Compound; Space group; Functional; Remark; Result
Ti-In-Mn compound Ti5InMn2; I4/mcm; ML-r2SCAN meta-GGA; -; predicted band gap 0.0 eV
R-3 scandium chloride (0001) grown on F-43m gallium arsenide (111)B; -; ML-r2SCAN+rVV10 with HSE06 band edges; -; valence band discontinuity ΔE_v (positive if higher in ScCl3) -4.3 eV
Al0.32Si0.27Hf0.24Ti0.17O1.84 glass; -; ML-r2SCAN+rVV10; a learned potential made the glass; mass density ρ_m 4.6 g/cm3
R-3m RbLaS2(10-14) grown on Cmcm tantalum(V) nitride (001); -; ML-r2SCAN+rVV10 with HSE06 band edges; -; valence band discontinuity ΔE_v (positive if higher in RbLaS2) -0.5 eV